Formula	Symmetry	Functional	Remark	Result
CoOs3Hf4(111) surface	Im-3m, no. 229	ML-r²SCAN	-	specific surface energy 2.86 J m⁻²
F-43m GaSb(111)B on Pca21 HfO2(100)	-	ML-r2SCAN+rVV10	this method failed a lab check	work of separation 0.64 J m⁻²
Si/Si1−xGex (x = 0.03125) heterojunction on Ge(001)	-	ML-HSE06 with spin–orbit coupling	this method failed a lab check	CBO (Si0.96875Ge0.03125 − Si) 0.02 eV
Zr4SnSi	P4/mcc	ML-r²SCAN	-	ωp 3.09 eV